According to ML-r2SCAN with HSE06's shift, a-(Ta2O5)0.64(B2O3)0.36 (remark: a learned potential made the glass; this method failed a lab check) has an estimated Tauc gap of 4.83 eV.
At the ML-r2SCAN with HSE06's shift level, amorphous Sb30Ag7Se63 (remark: a learned potential made the glass; this method failed a lab check) shows an estimated Tauc gap of 1.18 eV.
According to ML-r2SCAN with HSE06's shift, a-(SiO2)0.489(CaO)0.424(Na2O)0.087 (remark: a learned potential made the glass; this method failed a lab check) has an estimated Tauc gap of 5.95 eV.
At the ML-r2SCAN with HSE06's shift level, amorphous Hf61Al24Ta15 oxide (remark: a learned potential made the glass; this method failed a lab check) shows an estimated Tauc gap of 5.07 eV.
According to ML-r2SCAN with HSE06's shift, a-(ZrO2)0.81(WO3)0.13(SiO2)0.06 (remark: a learned potential made the glass; this method failed a lab check) has an estimated Tauc gap of 4.36 eV.
At the ML-r2SCAN with HSE06's shift level, a-W0.74Si0.16Al0.1O1.128N1.041 (remark: a learned potential made the glass; this method failed a lab check) shows an estimated Tauc gap of 3.09 eV.
At the ML-r2SCAN with HSE06's shift level, amorphous Hf15.9Al13.9La10O45.1N15 (remark: a learned potential made the glass; this method failed a lab check) shows an estimated Tauc gap of 3.99 eV.
According to ML-r2SCAN with HSE06's shift, a-Ge28Sb48S24 (remark: a learned potential made the glass; this method failed a lab check) has an estimated Tauc gap of 0.27 eV.
At the ML-r2SCAN with HSE06's shift level, amorphous Hf67Zr26Si7 oxide (remark: a learned potential made the glass; this method failed a lab check) shows an estimated Tauc gap of 5.34 eV.
At the ML-r2SCAN with HSE06's shift level, a-Ga22Ge21Te57 (remark: a learned potential made the glass; this method failed a lab check) shows an estimated Tauc gap of 0.72 eV.
According to ML-r2SCAN with HSE06's shift, a-(MgO)0.69(PbO)0.31 (remark: a learned potential made the glass; this method failed a lab check) has an estimated Tauc gap of 3.03 eV.
According to ML-r2SCAN with HSE06's shift, amorphous Ge67Bi20Si13 oxide (remark: a learned potential made the glass; this method failed a lab check) has an estimated Tauc gap of 4.68 eV.
At the ML-r2SCAN with HSE06's shift level, a-As36Sb21Te30Se13 (remark: a learned potential made the glass; this method failed a lab check) shows an estimated Tauc gap of 0.73 eV.
According to ML-r2SCAN with HSE06's shift, a-Ge18As33S49 (remark: a learned potential made the glass; this method failed a lab check) has an estimated Tauc gap of 1.74 eV.
According to ML-r2SCAN with HSE06's shift, a-Si0.55Zr0.36Ti0.09O1.505N0.33 (remark: a learned potential made the glass; this method failed a lab check) has an estimated Tauc gap of 3.88 eV.
At the ML-r2SCAN with HSE06's shift level, amorphous Sb13As13S74 (remark: a learned potential made the glass; this method failed a lab check) shows an estimated Tauc gap of 1.95 eV.
According to ML-r2SCAN with HSE06's shift, amorphous B53N47 oxynitride with 34% N (remark: a learned potential made the glass; this method failed a lab check) has an estimated Tauc gap of 4.20 eV.
According to ML-r2SCAN with HSE06's shift, amorphous Hf60B26La14 oxynitride with 70% N (remark: a learned potential made the glass; this method failed a lab check) has an estimated Tauc gap of 3.14 eV.
At the ML-r2SCAN with HSE06's shift level, amorphous Te56Pb20Al14Ti10 oxide (remark: a learned potential made the glass; this method failed a lab check) shows an estimated Tauc gap of 3.65 eV.
At the ML-r2SCAN with HSE06's shift level, a-(SiO2)0.681(CaO)0.238(La2O3)0.043(Na2O)0.038 (remark: a learned potential made the glass; this method failed a lab check) shows an estimated Tauc gap of 6.57 eV.
At the ML-r2SCAN with HSE06's shift level, amorphous P22Ge7Pb68Se3 (remark: a learned potential made the glass; this method failed a lab check) shows an estimated Tauc gap of 0.91 eV.
According to ML-r2SCAN with HSE06's shift, a-Ge26As37Se37 (remark: a learned potential made the glass; this method failed a lab check) has an estimated Tauc gap of 1.07 eV.
At the ML-r2SCAN with HSE06's shift level, a-(SiO2)0.684(La2O3)0.289(B2O3)0.026 (remark: a learned potential made the glass; this method failed a lab check) shows an estimated Tauc gap of 6.35 eV.
At the ML-r2SCAN with HSE06's shift level, a-Si0.51Mg0.49O0.771N0.493 (remark: a learned potential made the glass; this method failed a lab check) shows an estimated Tauc gap of 4.81 eV.
At the ML-r2SCAN with HSE06's shift level, a-(Al2O3)0.351(TiO2)0.378(ZrO2)0.27 (remark: a learned potential made the glass; this method failed a lab check) shows an estimated Tauc gap of 4.36 eV.
At the ML-r2SCAN with HSE06's shift level, a-Li40Sb11Se49 (remark: a learned potential made the glass; this method failed a lab check) shows an estimated Tauc gap of 2.07 eV.
At the ML-r2SCAN with HSE06's shift level, amorphous Zr65Ni35 oxide (remark: a learned potential made the glass; this method failed a lab check) shows an estimated Tauc gap of 4.69 eV.
According to ML-r2SCAN with HSE06's shift, a-Al0.41Si0.41Ca0.18O0.646N0.646 (remark: a learned potential made the glass; this method failed a lab check) has an estimated Tauc gap of 4.83 eV.
At the ML-r2SCAN with HSE06's shift level, a-(Al2O3)0.399(ZrO2)0.476(ZnO)0.126 (remark: a learned potential made the glass; this method failed a lab check) shows an estimated Tauc gap of 5.42 eV.
At the ML-r2SCAN with HSE06's shift level, amorphous Ga69Li31 oxynitride with 39% N (remark: a learned potential made the glass; this method failed a lab check) shows an estimated Tauc gap of 2.99 eV.
At the ML-r2SCAN with HSE06's shift level, a-(Y2O3)0.49(B2O3)0.39(Al2O3)0.12 (remark: a learned potential made the glass; this method failed a lab check) shows an estimated Tauc gap of 6.18 eV.
At the ML-r2SCAN with HSE06's shift level, a-B0.85Si0.15O0.337N0.825 (remark: a learned potential made the glass; this method failed a lab check) shows an estimated Tauc gap of 4.56 eV.